| Crystal | Symmetry | System | Method | Remark | Result |
|---|---|---|---|---|---|
| amorphous Zr–Al–Ta (45 at.% Zr, 41 at.% Al and 14 at.% Ta) | - | - | ML-r2SCAN | a learned potential made the glass | energy of formation from the elements -0.2 eV per atom |
| Ac₃Au₃Sb₄ | I4̄3d | actinium self-interstitial | ML-r2SCAN with HSE06 band edges | further charges may be stable | (1+/0) charge transition level above the VBM 0.9 eV |
| amorphous Si–As–Se (23 at.% Si, 27 at.% As and 50 at.% Se) | - | - | ML-r2SCAN+D3 | a learned potential made the glass | estimated gap without tail states 2.0 eV |
| crystalline W3Cr on amorphous Al2O3 | - | - | ML-r2SCAN | a learned potential made the glass; this method failed a lab check | effective metal work function 4.3 eV |
| AcLaMn₂O₂Sb₂ | P2₁ | antimony monovacancy, growth conditions most conducive to defect formation | ML-r2SCAN with HSE06 band edges | further charges may be stable | formation energy (E_F = E_g/2) 1.7 eV |
| Be2HfO4 | I-42d | - | ML-HSE06 | - | estimated E_g 6.1 eV |
| (101̄1)-oriented HfTe surface | P6̄m2 | - | ML-r2SCAN | - | E_surf 1.1 J/m^2 |
| (211)-oriented LiNb₃O₃ surface | Pm3̄m | - | ML-r2SCAN | - | WF 3.4 eV |
| As₂BaNa₄ | P3̄m1 | sodium self-interstitial, growth conditions most conducive to defect formation | ML-r2SCAN+rVV10 with HSE06 band edges | further charges may be stable | formation energy (E_F = E_g/2) 0.1 eV |
| CuFeGe₂Sn₂ | C2/m | - | ML-r2SCAN | - | shear modulus of elasticity 38 GPa |
| amorphous Si–Se–S (9 at.% Si, 33 at.% Se and 58 at.% S) | - | - | ML-r2SCAN with HSE06's shift | a learned potential made the glass; this method failed a lab check | estimated E_Tauc 2.0 eV |
| Fm3̄m SrO(100)/P3̄m1 La₂O₃(0001) heterojunction, lattice match 2 | - | - | ML-r2SCAN+rVV10 with HSE06 band edges | - | valence band offset ΔE_v (positive if lower in La₂O₃) 0.4 eV |
| monolayer SnS₂/NbC(100) interface | - | - | ML-r2SCAN+rVV10 | - | energy per unit area to separate the interface into unrelaxed slabs 1.1 J/m^2 |
| C₆H₁₁Cl₅OZr | P1̄ | - | ML-r2SCAN+rVV10 | - | average electron effective mass 20 m_0 |
| P63/mmc CrSb(0001) on Pm-3m ZrRu(110), fit 2 | - | - | ML-r2SCAN+rVV10 | this method failed a lab check | work of separation (WoS) 3.1 J/m^2 |
| Sc₅SeSn₃ | P6₃/mcm | - | ML-r2SCAN | - | ħω_p 1.6 eV |
| BaF₁₂MgZr₂ | Pbam | - | ML-r2SCAN | - | average electron effective mass 16 m_0 |
| amorphous Nd₀.₆Al₀.₄O₁.₅/InAs heterojunction | - | - | ML-r2SCAN with hybrid band edges | a learned potential made the glass; this method failed a lab check; 4f levels left out | electron injection barrier 3.4 eV |
| (201̄)-oriented FPtTe₂ surface | C2/m | - | ML-r2SCAN+rVV10 | - | E_surf 0.3 J/m^2 |
| Al₂LaNi₃ | P6/mmm | - | ML-r2SCAN | - | ħω_p 4.7 eV |
| Ti2NbB4 | Immm | (112) surface | ML-r2SCAN | - | WF 4.2 eV |
| MgHfAs2 | R-3m | - | ML-r2SCAN | - | estimated E_g 0.0 eV |
| Ag₂Br₄KRb | I222 | - | ML-r2SCAN+rVV10 | - | effective hole mass 0.7 m_0 |
| C₄N₆Sr | Pnma | C–N antisite pair, charge: 0 | ML-r2SCAN+rVV10 | - | energy required to interchange two atoms on nearby lattice sites 2.3 eV |
| AsSc₃Se₃ | Cm | - | ML-GW (G0W0 from r2SCAN) | - | estimated E_g 1.0 eV |
| NF₄FeAsO₄·F₂O | Pc | - | ML-HSE06 | - | estimated E_g 3.9 eV |
| Fm3̄m Al(111)/R3̄ CaMgC₂O₆(213̄4) | - | - | ML-r2SCAN+rVV10 with HSE06 band edges | this method failed a lab check | n-type SBH 2.2 eV |
| Y2ZnS | Cmme | - | ML-r2SCAN+rVV10 | - | compression modulus 79 GPa |
| amorphous Nd₀.₆Ti₀.₄O₁.₇/Ge heterojunction | - | - | ML-r2SCAN with hybrid band edges | a learned potential made the glass; this method failed a lab check; 4f levels left out | electron injection barrier 2.3 eV |
| molybdenum oxytribromide (MoOBr₃) | P2₁/c | (101̄) face | ML-r2SCAN+U | - | ionization potential 7.0 eV |
| (110)-oriented Mg₂O₄V surface | I4₁/amd | from the bulk band edges | ML-HSE06 | - | ionization potential 5.7 eV |
| strontium selenide (SrSe) | Fm3̄m | hydrogen in an interstitial position, growth conditions most conducive to defect formation | ML-r2SCAN+rVV10 with HSE06 band edges | further charges may be stable | formation energy (E_F = E_g/2) 2.1 eV |